Machine-learning estimates, not calculations

- Fm-3m MgO(100) on Pm-3m BaSnO3(110): ML-r²SCAN+rVV10 interface separation energy 0.9 J/m2
- RuAl(110) on Ta2O5(110) (B-type pentoxide structure): ML-r²SCAN+rVV10 (remark: this method failed a lab check: a work of adhesion's change between two substrates) work of interfacial separation per unit area 1.3 J/m2
- Zr₃O(101̄1)/platinum manganese (001) junction: ML-r²SCAN+rVV10 interface separation energy 3.6 J/m2
- F-43m NiMnSb(110) on Fm-3m Cu(110): ML-r²SCAN+rVV10 interface separation energy 2.5 J/m2
- Im-3m Cr(111) on P63/mmc PtSn(10-10): ML-r²SCAN+rVV10 interface separation energy 3.2 J/m2
- Ir₃Si(101)/zirconium diboride (112̄0) junction: ML-r²SCAN+rVV10 interface separation energy 5 J/m2
- magnesium(101̄1)/zinc aluminum telluride (100) junction: ML-r²SCAN+rVV10 (remark: this method failed a lab check: work of separation) interface separation energy 0.8 J/m2
- Pmmn Cu3Sn(021) on Cmcm YSi(010): ML-r²SCAN+rVV10 interface separation energy 2.4 J/m2
- cesium(110)/scandium(III) sulfide (001) junction: ML-r²SCAN+rVV10 (remark: this method failed a lab check: work of separation) interface separation energy 0.7 J/m2
- Cmc21 BaZnF4(010) on Cmcm TlI(010): ML-r²SCAN+rVV10 interface separation energy 0.3 J/m2
- CoPt(001)/molybdenum disilicide (101) junction: ML-r²SCAN+rVV10 interface separation energy 4.5 J/m2
- trinickel silicide (100)/LaRu₂(100) junction: ML-r²SCAN+rVV10 interface separation energy 3.8 J/m2
- zirconium digermanide (001)/Sb₂Te(0001) junction: ML-r²SCAN+rVV10 interface separation energy 0.7 J/m2
- YCu₅(0001)/potassium azide (001) junction: ML-r²SCAN+rVV10 (remark: this method failed a lab check: work of separation) interface separation energy 0.6 J/m2
- yttrium oxyfluoride (0001)/indium fluoride (0001) junction: ML-r²SCAN+rVV10 interface separation energy 0.6 J/m2
- Ag₃Sn(001)/manganese dioxide (110) junction: ML-r²SCAN+rVV10 (remark: this method failed a lab check: work of separation) interface separation energy 1.4 J/m2